Machine-learning estimates, not calculations

{"compound": "Mo₂N(101)/RbN₃(001) junction", "method": "ML-r2SCAN+rVV10", "remark": "this method failed a lab check: work of separation", "ideal work of separation [J/m2]": 1.02}
{"compound": "F-43m AlSb(110) on P3121 B2O3(01-11)", "method": "ML-r2SCAN+rVV10", "ideal work of separation [J/m2]": 0.21}
{"compound": "Cmcm TaB(111) on P42/mnm MnF2(101)", "method": "ML-r2SCAN+rVV10", "remark": "this method failed a lab check: work of separation", "ideal work of separation [J/m2]": 1.77}
{"compound": "NiAl(110) on B-ended ScB2(11−21) (aluminium diboride structure)", "method": "ML-r2SCAN+rVV10", "remark": "this method has passed no lab check, and failed one on pairs that react", "ideal work of separation [J/m2]": 3.52}
{"compound": "P3221 SiO2(10-10) on R-3m CdCN2(01-12)", "method": "ML-r2SCAN+rVV10", "ideal work of separation [J/m2]": 2.2}
{"compound": "P63/mmc Ti(0001) on Fd-3m Si(100)", "method": "ML-r2SCAN+rVV10", "remark": "this method failed a lab check: work of separation", "ideal work of separation [J/m2]": 3.68}
{"compound": "YbHg(100)/Mo₃Si(100) junction", "method": "ML-r2SCAN+rVV10", "ideal work of separation [J/m2]": 2.68}
{"compound": "Pm-3m LaPd3(111) on Fd-3m YIr2(111)", "method": "ML-r2SCAN+rVV10", "ideal work of separation [J/m2]": 2.84}
{"compound": "R-3c Ni3C(01-12) on R-3c Ga2O3(10-11)", "method": "ML-r2SCAN+rVV10", "remark": "this method failed a lab check: work of separation", "ideal work of separation [J/m2]": 2.31}
{"compound": "I4/mmm TiGa3(101) on Imm2 SrSi6N8(010)", "method": "ML-r2SCAN+rVV10", "remark": "this method failed a lab check: work of separation", "ideal work of separation [J/m2]": 2.08}
{"compound": "Cmc21 Ag5SbS4(010) on P-3m1 SrMg2As2(0001)", "method": "ML-r2SCAN+rVV10", "ideal work of separation [J/m2]": 0.53}
{"compound": "Pm-3m NbRh3(100) on P63/mmc AuSn(0001)", "method": "ML-r2SCAN+rVV10", "ideal work of separation [J/m2]": 3.38}
{"compound": "Ba₃P₄(010)/CaPtO₃(010) junction", "method": "ML-r2SCAN+rVV10", "ideal work of separation [J/m2]": 2.75}
{"compound": "Ta₆S(001)/Hf₃Ge₂(110) junction", "method": "ML-r2SCAN+rVV10", "ideal work of separation [J/m2]": 4.35}
{"compound": "tetragonal MoO₂(001)/Ti₃Se₄(101̄0) junction", "method": "ML-r2SCAN+rVV10", "ideal work of separation [J/m2]": 2.02}
{"compound": "Fm-3m LaH2(110) on P-4m2 InGaAs2(100) [zincblende (110)]", "method": "ML-r2SCAN+rVV10", "remark": "this method failed a lab check: work of separation", "ideal work of separation [J/m2]": 1.96}
{"compound": "Fm-3m Cu(100) on I-43d Bi4Si3O12(110)", "method": "ML-r2SCAN+rVV10", "remark": "this method failed a lab check: work of separation", "ideal work of separation [J/m2]": 0.91}
{"compound": "LuRh₂(100)/LiTaO₃(112̄0) junction", "method": "ML-r2SCAN+rVV10", "remark": "this method failed a lab check: work of separation", "ideal work of separation [J/m2]": 1.9}
{"compound": "Pm-3m ThTe(111) on Pm-3m LaAlO3(110)", "method": "ML-r2SCAN+rVV10", "remark": "this method failed a lab check: work of separation", "ideal work of separation [J/m2]": 1.76}
{"compound": "CaZrO₃(001)/BiInO₃(010) junction", "method": "ML-r2SCAN+rVV10", "ideal work of separation [J/m2]": 2.71}
{"compound": "Pb(001)/HfN(110)", "method": "ML-r2SCAN+rVV10", "remark": "this method has passed no lab check, and failed one on pairs that react", "ideal work of separation [J/m2]": 1.92}
{"compound": "P21/c MoO2(010) on Fm-3m Ag(111)", "method": "ML-r2SCAN+rVV10", "ideal work of separation [J/m2]": 0.8}
{"compound": "I-42d ZnSnP2(100) on F-43m ZnS(100)", "method": "ML-r2SCAN+rVV10", "ideal work of separation [J/m2]": 0.87}
{"compound": "Pb(100)/Cu₂SiS₃(010) junction", "method": "ML-r2SCAN+rVV10", "remark": "this method failed a lab check: work of separation", "ideal work of separation [J/m2]": 0.6}
{"compound": "CrSb(0001)/Cu₂SnTe₃(101) junction", "method": "ML-r2SCAN+rVV10", "ideal work of separation [J/m2]": 1.83}
{"compound": "Bi(0001)/rutile-type GeO₂(101)", "method": "ML-r2SCAN+rVV10", "remark": "this method failed a lab check: a work of adhesion's change between two substrates", "ideal work of separation [J/m2]": 0.48}
{"compound": "tetragonal YSi₂(001)/CaZn₂As₂(101̄1) junction", "method": "ML-r2SCAN+rVV10", "remark": "this method failed a lab check: work of separation", "ideal work of separation [J/m2]": 0.89}
{"compound": "Ti₅Al₂C₃(0001)/MoGe₂(001) junction", "method": "ML-r2SCAN+rVV10", "ideal work of separation [J/m2]": 3.94}
{"compound": "LiI(110)/SrS(100) junction", "method": "ML-r2SCAN+rVV10", "ideal work of separation [J/m2]": 0.33}
{"compound": "Mg(0001)/LaRh(001) junction", "method": "ML-r2SCAN+rVV10", "ideal work of separation [J/m2]": 1.64}
{"compound": "TiGe₂(001)/K(111) junction", "method": "ML-r2SCAN+rVV10", "ideal work of separation [J/m2]": 0.94}
{"compound": "Ru₂B₃(101̄1)/WSe₂(0001) junction", "method": "ML-r2SCAN+rVV10", "remark": "this method failed a lab check: work of separation", "ideal work of separation [J/m2]": 0.95}